{"formula": "Zn2GaO2N", "sg": "Cmc21", "case": "Ga on Zn's site", "xc": "ML-HSE06", "remark": "further charges may be stable", "(+/0) thermodynamic transition level above the valence band edge [eV]": 2.63}
{"formula": "P2SeS2", "sg": "P21/c", "case": "Se on P's site", "xc": "ML-DD-RSH-CAM", "remark": "further charges may be stable", "(+/0) thermodynamic transition level above the valence band edge [eV]": 1.29}
{"formula": "KTcO₄", "sg": "I4₁/a", "case": "vanadium-for-Tc substitution", "xc": "ML-HSE06", "remark": "further charges may be stable", "(+/0) thermodynamic transition level above the valence band edge [eV]": 2.40}
{"formula": "RbNaSi7PdO20", "sg": "P-1", "case": "interstitial Rb", "xc": "ML-r2SCAN with HSE06 band edges", "remark": "further charges may be stable", "(+/0) thermodynamic transition level above the valence band edge [eV]": 2.53}
{"formula": "Gd(HSeO₃)(SeO₃)", "sg": "Cc", "case": "V_H defect", "xc": "ML-HSE06", "remark": "further charges may be stable", "(+/0) thermodynamic transition level above the valence band edge [eV]": 0.72}
{"formula": "zircon (ZrSiO₄)", "case": "Nb_Zr defect", "xc": "ML-HSE06", "remark": "further charges may be stable", "(+/0) thermodynamic transition level above the valence band edge [eV]": 3.70}
{"formula": "PbCuF₅", "sg": "C2/c", "case": "V_Cu defect", "xc": "ML-r2SCAN with HSE06 band edges", "remark": "further charges may be stable", "(+/0) thermodynamic transition level above the valence band edge [eV]": 0.25}
{"formula": "Sr2ZnAsP", "sg": "P21/m", "case": "P vacancy", "xc": "ML-HSE06", "remark": "further charges may be stable", "(+/0) thermodynamic transition level above the valence band edge [eV]": 1.13}
{"formula": "BaCaTl₂Sb₂Te₈", "sg": "P4/nbm", "case": "Tlᵢ defect", "xc": "ML-r2SCAN+rVV10 with HSE06 band edges", "remark": "further charges may be stable", "(+/0) thermodynamic transition level above the valence band edge [eV]": 0.66}
{"formula": "Dy₃AgGeSe₇", "sg": "P6₃", "case": "Ba_Ag defect", "xc": "ML-r2SCAN with HSE06 band edges", "remark": "further charges may be stable; 4f levels left out", "(+/0) thermodynamic transition level above the valence band edge [eV]": 2.00}
{"formula": "Ba7GeN6", "sg": "Pbcn", "case": "N vacancy", "xc": "ML-r2SCAN with HSE06 band edges", "remark": "further charges may be stable", "(+/0) thermodynamic transition level above the valence band edge [eV]": 1.81}
{"formula": "BeTe", "sg": "P6₃mc", "case": "Mn_Te defect", "xc": "ML-r2SCAN with HSE06 band edges", "remark": "further charges may be stable", "(+/0) thermodynamic transition level above the valence band edge [eV]": 0.67}
{"formula": "HfZr₇O₈Se₈", "sg": "R3", "case": "La_Hf defect", "xc": "ML-r2SCAN with HSE06 band edges", "remark": "further charges may be stable", "(+/0) thermodynamic transition level above the valence band edge [eV]": 0.03}
{"formula": "Y₄Hf₃S₁₂", "sg": "P-1", "case": "Nb_Hf defect", "xc": "ML-HSE06", "remark": "further charges may be stable", "(+/0) thermodynamic transition level above the valence band edge [eV]": 1.42}
{"formula": "ordered Hf₀.₇₅Zr₀.₂₅O₂", "sg": "P-1", "case": "Nb_Hf defect", "xc": "ML-r2SCAN with HSE06 band edges", "remark": "further charges may be stable", "(+/0) thermodynamic transition level above the valence band edge [eV]": 3.66}
{"formula": "SrCuAs", "sg": "P6₃/mmc", "case": "Dy_Sr defect", "xc": "ML-r2SCAN with HSE06 band edges", "remark": "further charges may be stable; 4f levels left out", "(+/0) thermodynamic transition level above the valence band edge [eV]": 0.44}